Estimates for ideal, clean interfaces

Compound, Method, Remark, Work of separation per unit area [J/m²]
Amm2 KNbO3(010) on Pnma SrTa2O6(100), ML-r2SCAN+rVV10, -, 2.26
FeAs₂(101)/CsCl(100) stack, ML-r2SCAN+rVV10, -, 0.49
TaSi₂(101̄0)/YB₂(101̄1) stack, ML-r2SCAN+rVV10, -, 3.5
fcc Co(110)/KMgF₃(110) stack, ML-r2SCAN+rVV10, this method failed a lab check: work of separation, 0.51
Co₂Al₉(101)/4H SiC(0001)A stack, ML-r2SCAN+rVV10, this method failed a lab check: work of separation, 4.56
Pnma Ca3AsN(100) on Pm-3m PbTiO3(110), ML-r2SCAN+rVV10, -, 1.42
PdCoO₂(0001)/GeS(100) stack, ML-r2SCAN+rVV10, this method failed a lab check: work of separation, 2.85
R-3c LaAlO3(01-12) on R-3 BaSnF6(10-10), ML-r2SCAN+rVV10, -, 0.86